Output of a DFT surrogate for known or invented materials

## orthorhombic perovskite BaTiO<sub>3</sub>(010)/orthorhombic LaRh(010) interface
ML-r2SCAN+rVV10 results
remark: this method failed a lab check
work of interfacial separation: 1.45 J/m2

## P6/mmm YGa2(0001) on Pnma Sb2S3(100)
ML-r2SCAN+rVV10 results
remark: this method failed a lab check
work of interfacial separation: 2.72 J/m2

## orthorhombic Cu<sub>2</sub>GeTe<sub>3</sub>(101)/hexagonal WN(10-10) interface
ML-r2SCAN+rVV10 results
remark: this method failed a lab check
work of interfacial separation: 0.71 J/m2

## tetragonal CuBSe<sub>2</sub>(101)/rhombohedral RbErO<sub>2</sub>(10-11) interface
ML-r2SCAN+rVV10 results
remark: this method failed a lab check
work of interfacial separation: 0.85 J/m2